ML estimates for known or invented materials (not first-principles results):

Crystal & Symmetry & Theory & N(E$_F$) [per eV per atom] \\
\hline
intermetallic La$_{10}$Al$_5$In$_2$Sn$_3$ & Immm & ML-DFT (r2SCAN) & 0.510 \\